According to an ML model of the study of a defect (r2SCAN, against HSE06's band edges), a niobium interstitial defect in ScPO4 (space group I41/amd) (remark: further charges may be stable) has a defect formation energy E_f (EF at midgap, most favorable chemical potentials) of 4.27 eV.
At the ML-r²SCAN level, Ti4Cr2C3P3 (space group P-4) shows a bulk modulus of 179 GPa.
At the ML-r2SCAN+rVV10 level, the TiSe2/ML arsenene junction shows an unrelaxed separation energy per unit area of 0.27 J/m².
According to ML-r²SCAN, the hafnium tin boride Hf3SnB5 (space group P-6m2) has a predicted Eg of 0.00 eV.
At the ML-r2SCAN+rVV10 with HSE06 band edges level, ZnSe(100) contacted by ZrSi2(010), lattice match 2 (remark: this method failed a lab check) shows a Schottky barrier Φn of 0.92 eV.
According to ML-HSE, Na7NbAl2Fe4O15 (space group P-1) has a clamped-ion dielectric permittivity ε(∞) of 3.55.
At the ML-r2SCAN with HSE06 band edges level, a barium vacancy defect in barium gallium nitride BaGa2N2 (space group P2/m) (in the growth environment that most promotes this defect) (remark: further charges may be stable) shows a midgap formation energy of 1.42 eV.
At the ML-r2SCAN+rVV10 with HSE06 band edges level, the Au(100)/ML PtTe2 junction (remark: this method failed a lab check) shows a Schottky barrier Φn of 0.79 eV.
At the ML-r2SCAN with HSE06 band edges level, P on N's site in Li4Ca2MgSi2N6 (space group C2/m) (in the growth that favours it most) (remark: further charges may be stable) shows a midgap formation energy of 2.24 eV.
According to ML-HSE, a-Ga21Ge39Te11S29 (remark: a learned potential made the glass) has a predicted Eg excluding tail states of 1.80 eV.
According to ML-r2SCAN+rVV10, Ca2Cu2As2O (space group P1) has a bulk modulus of 77 GPa.
At the ML-r²SCAN level, Ca2Pd2Ag intermetallic (space group Immm) (remark: without LO-TO splitting) shows a maximum zone-center phonon frequency (no LO-TO splitting) of 208 cm^-1.
According to ML-r²SCAN, Ca5Pt2Au2 intermetallic (space group Cmce) has a bulk modulus of 54 GPa.
At the ML-r2SCAN+rVV10 with HSE06 band edges level, a selenium vacancy defect in KAsSe2 (space group Pbca) (remark: further charges may be stable) shows a (+/0) charge transition level above the VBM of 0.56 eV.
According to ML-r²SCAN, the calcium rhodium aluminum silicide CaRhAl4Si2 (space group P4/mmm) has a shear modulus μ of 55 GPa.
At the ML-r²SCAN level, LaSiSbH4F14 (space group P1) shows a predicted Eg of 5.99 eV.
According to ML-r²SCAN, CaTa6MnRe2Pt (space group P1) has a shear modulus μ of 80 GPa.
According to ML-r²SCAN, Sn12Hf6Zr5CeO36 (space group C2/m) has a total (electronic + ionic) dielectric constant of 28.6.
According to ML-HSE, antisite oxygen on the indium sublattice in In2B2WS4O3 (space group P21) (remark: further charges may be stable) has a (+/0) charge transition level above the VBM of 0.40 eV.
According to ML-r2SCAN+rVV10 with HSE06 band edges, a rhombohedral Al2O3(0001)/Ca3SiO(110) junction has a valence-band offset (Al2O3 minus Ca3SiO) of -5.68 eV.
At the ML-r²SCAN level, the gallium titanium oxide Ga2TiO5 (space group P-1) (remark: without LO-TO splitting) shows a maximum zone-center phonon frequency (no LO-TO splitting) of 830 cm^-1.
According to ML-r2SCAN and PBEsol+U, Li2CoPS4 (space group Pc) has a total (electronic + ionic) dielectric constant of 9.1.
According to ML-r²SCAN, Ga3Co2NiGe2Ir (space group P-3m1) has a resistivity ρ at 300 K of 17.8 μΩ·cm.
According to ML-r2SCAN+rVV10, C16H14IN3O2 (space group P1) has a predicted Eg of 2.78 eV.